Calculated results with some random noise added

| formula | case | method | remark | transition level for -1/-3 relative to the VBM [eV] |
|---|---|---|---|---|
| monoclinic HfO2 | La on Hf's site next to Si on Hf's site | approximate HSE06 | some electrons of La_Hf–Si_Hf(-3) may be the host's own | 5.43 |